Estimates, from a fitted model

# ML-estimated enthalpy of formation [eV/atom]; ML-estimated highest zone-centre phonon frequency [cm⁻¹]; ML-estimated atomic volume [Å³]; ML-estimated bulk modulus B [gigapascals]; ML-estimated thermal conductivity [W/(cm K)]
LiCl2 | -1.4 428 21.2 16 0.015
Y2V0.97Ta0.03O8P (I-4m2) | -3.3 1022 12.68 140 0.078
Ca2NdAsO6 (Fm-3m, no. 225) | -3.0 790 13.10 140 0.027
SiTe4 | -0.09 465 32.6 26 0.010
GaClO | -1.9 770 18.45 32 0.064
Co(HS)2 | -0.34 2505 13.97 29 0.043
TeF2 | -1.7 484 18.07 26 0.019
Na2CaF4 | -3.5 391 13.50 52 0.048